{"formula": "calcium cobalt niobium oxide Ca4Co3NbO12", "sg": "No. 1", "xc": "ML-r2SCAN+U", "G-modulus [GPa]": 84}
{"formula": "Ca10SbTe8S", "sg": "I4/mmm", "case": "(001) surface", "xc": "ML-BEEF-vdW, on RPBE's structures", "adsorption energy ΔE_H calculated with the BEEF-vdW functional [eV]": 0.1}
{"formula": "melt-quenched amorphous InMgWOx (In:Mg:W = 67:17:16)", "xc": "ML-r2SCAN", "remark": "a learned potential made the glass", "DC dielectric constant": 16}
{"formula": "junction between Ge and InxGa1−xAs (x = 0.125), strained to Ge (001)", "xc": "ML-HSE06+SOC", "remark": "this method failed a lab check", "ΔEv (first layer relative to the second layer) [eV]": 0.5}